Crystal; Functional; Remark; Formation energy [eV/atom]
amorphous HfO2–SiO2–La2O3 (50.3 mol% HfO2, 42.8 mol% SiO2, 7 mol% La2O3); ML-r2SCAN+rVV10; a learned potential made the glass; -3.43